Estimated by a model fitted to DFT

## Pm-3m TiRu(100) on P63/mmc Mg(10-10)
ML-estimated r2SCAN+rVV10 results
work of separation per unit area: 3.5 J/m²

## tetragonal MoO2(101) on top of orthorhombic Nb2C(100)
ML-estimated r2SCAN+rVV10 results
work of separation per unit area: 3.7 J/m²

## Pbcn W2C(010) on Pm-3m CsPbBr3(110)
ML-estimated r2SCAN+rVV10 results
remark: this method failed a lab check: work of separation
work of separation per unit area: 1.6 J/m²

## interface between Ru(0001) and YAlO3(001)
ML-estimated r2SCAN+rVV10 results
remark: this method failed a lab check: a work of adhesion's change between two substrates
interface separation energy: 1.8 J/m²

## cubic CoSi(100) on top of cubic LiI(110)
ML-estimated r2SCAN+rVV10 results
remark: this method failed a lab check: work of separation
work of separation per unit area: 0.5 J/m²

## Pm-3n Nb3Au(110) on Pm-3m PdCu3(110)
ML-estimated r2SCAN+rVV10 results
work of separation per unit area: 4.7 J/m²

## orthorhombic CaAg(001) on top of hexagonal InGaO3(11-20)
ML-estimated r2SCAN+rVV10 results
remark: this method failed a lab check: work of separation
work of separation per unit area: 2.4 J/m²

## orthorhombic PtSi(100) on top of cubic NiAl(111)
ML-estimated r2SCAN+rVV10 results
work of separation per unit area: 3.9 J/m²

## P4/nmm ZrSiSe(001) on P-421c Pd4S(110)
ML-estimated r2SCAN+rVV10 results
work of separation per unit area: 1.5 J/m²

## orthorhombic TiGe2(010) on top of monoclinic ZrS3(001)
ML-estimated r2SCAN+rVV10 results
remark: this method failed a lab check: work of separation
work of separation per unit area: 0.4 J/m²

## orthorhombic Ag3Sn(001) on top of tetragonal Cs2HgO2(110)
ML-estimated r2SCAN+rVV10 results
remark: this method failed a lab check: work of separation
work of separation per unit area: 0.6 J/m²

## tetragonal K2PdCl4(111) on top of rhombohedral RbYS2(10-11)
ML-estimated r2SCAN+rVV10 results
work of separation per unit area: 0.6 J/m²

## cubic Co2FeAl(110) on top of tetragonal LuPO4(100)
ML-estimated r2SCAN+rVV10 results
remark: this method failed a lab check: work of separation
work of separation per unit area: 0.9 J/m²

## orthorhombic Ti9Se2(010) on top of hexagonal Hf(10-10)
ML-estimated r2SCAN+rVV10 results
work of separation per unit area: 3 J/m²

## cubic TaC(100) on top of rhombohedral B(01-12)
ML-estimated r2SCAN+rVV10 results
remark: this method failed a lab check: work of separation
work of separation per unit area: 2.4 J/m²

## tetragonal In(001) on top of W(100) [Im-3m]
ML-estimated r2SCAN+rVV10 results
work of separation per unit area: 3.6 J/m²

## P63/mmc Zr(0001) on P63/mmc AuSn(10-10)
ML-estimated r2SCAN+rVV10 results
work of separation per unit area: 2.9 J/m²

## trigonal Ti3O(0001) on top of orthorhombic YAlO3(110)
ML-estimated r2SCAN+rVV10 results
remark: this method failed a lab check: work of separation
work of separation per unit area: 2.8 J/m²

## orthorhombic SiS2(100) on top of rhombohedral MgPdF6(01-12)
ML-estimated r2SCAN+rVV10 results
work of separation per unit area: 0.2 J/m²

## monoclinic Nb2Se3(10-1) on top of monoclinic Pt3Si(10-1)
ML-estimated r2SCAN+rVV10 results
work of separation per unit area: 1 J/m²

## cubic TaN(100) on top of cubic LiZn(100)
ML-estimated r2SCAN+rVV10 results
work of separation per unit area: 2.1 J/m²

## interface between Na(110) and Mo2C(101)
ML-estimated r2SCAN+rVV10 results
remark: this method has passed no lab check, and failed one on pairs that react
interface separation energy: 1.4 J/m²

## tetragonal MnPt(110) on top of orthorhombic TaB(111)
ML-estimated r2SCAN+rVV10 results
work of separation per unit area: 4 J/m²

## interface between Rh(111) and Mo-terminated MoB2(0001)
ML-estimated r2SCAN+rVV10 results
remark: this method has passed no lab check, and failed one on pairs that react
interface separation energy: 5.5 J/m²